Estimated by a model fitted to DFT

## monoclinic HfO2 (P21/c), Cd on Hf's site next to a vacancy of Hf
ML-HSE06 hybrid DFT results
binding energy (positive if they attract) (Cd_Hf(-2) + v_Hf(-1) → Cd_Hf–v_Hf(-3)): 0.17 eV